Rough figures, taken from calculations and perturbed at random

Formula & System & Method & Result \\
\hline
ferroelectric orthorhombic HfO$_{2}$ & pair made of an Y-on-Hf substitution and a Ta-on-Hf substitution & approximate HSE06 & E$_{b}$ (E$_{F}$ = E$_{v}$ + E$_{g}$/2, positive means attraction) 0.17 eV \\
Si-I & pair made of Bi at a substitutional site and Bi at a substitutional site & approximate HSE06 & E$_{b}$ (Bi$_\text{Si}$[0] + Bi$_\text{Si}$[+] ⇌ (Bi$_\text{Si}$-Bi$_\text{Si}$)[+], positive means attraction) -0.37 eV \\